Surrogate-model predictions

1. SiC (P63mc), Zn migration by the vacancy mechanism, 4H, on Si's site, paired with a vacancy of Si, charge 0: ML-predicted r2SCAN migration barrier 4.92 eV
2. HfO2 (Pca21), P on Hf's site next to interstitial H: estimated HSE06 (remark: shallow levels aren't counted) location of ε(-2/-4) above the valence band edge 5.32 eV
3. sapphire (Al2O3), P at a site normally held by O with an interstitial Co atom as its nearest neighbour: ML-predicted HSE06 (remark: shallow levels aren't counted) transition level above valence band (+6/+5) 0.23 eV